An aluminum dopant on a gallium site in hexagonal GaN in P6_3mc (in the growth regime where the defect forms most readily) was studied in ML-r2SCAN with HSE06 band edges (remark: further charges may be stable), where its formation energy for E_F in the middle of the band gap equals 0.0 eV.
the largely disordered Lu/amorphous ZrO2 interface was studied in ML-DFT-r2SCAN (remark: a learned potential made the glass), where its work of adhesion W_ad for rigid separation equals 5.5 J/m².
Within ML-DFT-r2SCAN, a dilute Si solute in Rh in P63/mmc is found to have a solution energy E_sol (elemental solute reference) of -1.6 eV.
monoclinic Ca4Nb25O40 in P2/m was studied in ML-DFT-r2SCAN, where its bulk modulus K equals 178 GPa.
tetragonal Sc3IrAu2 in P4/mmm was studied in ML-DFT-r2SCAN (remark: without LO-TO splitting), where its highest-frequency Γ mode without LO–TO splitting equals 244 1/cm.
the In0.5Ga0.5P–Si0.96875Sn0.03125 heterointerface grown on Ge(110) was studied in ML-HSE06 + spin-orbit coupling (remark: this method failed a lab check), where its valence band offset of In0.5Ga0.5P with respect to Si0.96875Sn0.03125 equals -0.4 eV.
Within ML-r2SCAN+rVV10, La2OCl3 in C2/m is found to have an estimated band gap of 1.1 eV.
Within ML-DFT-r2SCAN, trigonal Hf21Ta7Si6B2C24 in P-3m1 is found to have a resistivity ρ at 300 K of 33 micro-ohm cm.
Within ML-r2SCAN with hybrid band edges, amorphous Ti0.9Si0.1O2 on top of MoSe2 monolayer (remark: a learned potential made the glass; this method failed a lab check) is found to have a conduction band offset of Ti0.9Si0.1O2 with respect to MoSe2 of 0.1 eV.
a-Zn0.73Zr0.2Al0.07OxNy (N/(N+O) = 0.28) was studied in ML-DFT-r2SCAN (remark: a learned potential made the glass), where its ε_s equals 16.
Within ML-DFT-HSE06, F on Te's site in La2O2Te in I4/mmm (remark: further charges may be stable) is found to have an ε(0/+) − E_v of 2.4 eV.
orthorhombic Al3Ag5Rh2O10 in Imm2 was studied in ML-DFT-r2SCAN, where its shear modulus equals 44 GPa.
Within ML-r2SCAN+rVV10 on a learned potential's paths, selenium vacancy migration in orthorhombic BaGd2Se6 in Immm (ion charge: -2, path: the easiest) is found to have a barrier height for migration of 0.7 eV.
A (011) slab of orthorhombic Sc3MgTa2N6 in Cmcm was studied in ML-DFT-r2SCAN, where its workfunction equals 3.2 eV.
C on Sb's site in Mg2ScSbO6 in P21/c (in the growth that favours it most) was studied in ML-r2SCAN with HSE06 band edges (remark: further charges may be stable), where its formation energy for E_F in the middle of the band gap equals 3.0 eV.
Within ML-RPBE, a (0001) slab of trigonal KTa14Li14O35 in P3 is found to have a DFT-RPBE adsorption energy E_ads of O of 0.5 eV.